Machine-learning estimates, not calculations

| formula | system | method | remark | result |
|---|---|---|---|---|
| baddeleyite-type HfO2 | substitutional Mo on the Hf site paired with W on the Hf sublattice at nearest-neighbour distance | estimated HSE06 | shallow levels aren't counted | ε(-1/-2) − E_V 5 eV |
| 4H-SiC | As on C's site next to Se on C's site | ML-estimated HSE06 | shallow levels aren't counted | +2/+1 ionization level above the VBM 2.16 eV |